Machine-learning estimates, not calculations

[estimated r²SCAN+rVV10] V(100) on top of LaOCl(001) (remark: this method failed a lab check: work of separation): W_sep = 0.63 J m⁻²
[estimated r²SCAN+rVV10] HfH2(112) on top of Ti2InN(0001): W_sep = 2.83 J m⁻²
[estimated r²SCAN+rVV10] α-cristobalite-type SiO2(111)–Sr(001) interface (remark: this method failed a lab check: a work of adhesion's change between two substrates): W_sep = 1.43 J m⁻²
[estimated r²SCAN+rVV10] C2/m TiO(001) on I4/mmm MoSi2(110): W_sep = 2.62 J m⁻²